Task: estimate the ML-r²SCAN result for Rh₂LaSn (space group No. 225).
Answer: interband ε2 at 1.5 eV 19

Task: estimate the ML-r2SCAN shifted to the HSE06 gap with spin–orbit coupling result for Cs3AcU2O9 (space group P-3m1).
Answer: estimated absorption onset relative to the band gap 0.48 eV

Task: estimate the ML-r²SCAN result for Cu4SiGe3W4 (space group Pca21).
Answer: smallest principal Drude plasma energy ħω_p 2.0 eV

Q: What does ML-r²SCAN give for Ba3Mg3B7HO17 (space group P21/c)?
A: The Fröhlich electron-phonon coupling parameter for holes is 12.

Q: What does ML-r2SCAN+rVV10 give for Na3Ti3TlCrTe8 (space group Cm)?
A: The Young's modulus is 50 GPa.

Task: estimate the ML-r²SCAN result for InCuZnGa (space group No. 47).
Answer: bulk modulus of elasticity 77 GPa

Task: estimate the ML-r2SCAN+U result for MgSi₂Ir₂O₈ (space group No. 64).
Answer: largest atom-resolved magnetic moment 0.6 μB

Q: What does ML-r2SCAN+rVV10 and r2SCAN give for Th₃SiS₈ (space group No. 121)?
A: The hole-polaron mass m_pol is 1.5 m₀.

Task: estimate the ML-r²SCAN result for GdCuIn (space group No. 115).
Answer: transverse contraction ratio 0.29

Task: estimate the ML-r²SCAN result for FeIrPdPt (space group No. 119).
Answer: interband ε2 at 3 eV 18

Task: estimate the ML-r²SCAN result for Mg3NbIr4 (space group Im-3m).
Answer: reflectance trough wavelength 529 nm

Task: estimate the ML-r2SCAN with spin–orbit coupling result for RbY₂CuSe₃S (space group No. 63).
Answer: valence-band spin-splitting constant 0.000 eV Å

Task: estimate the ML-r²SCAN result for CuTeMoS₂O (space group No. 62).
Answer: electron effective mass along the c axis 5 m₀

Q: What does ML-r²SCAN give for PrNiSi (space group No. 129)?
A: The Debye characteristic temperature is 289 K.

Task: estimate the ML-r²SCAN result for Co3RuB4 (space group Imm2).
Answer: ρλ 17 ×10⁻¹⁶ Ω m²

Task: estimate the ML-r²SCAN result for SnCu₂Zn₃ (space group No. 38).
Answer: interband ε2 at 1 eV 45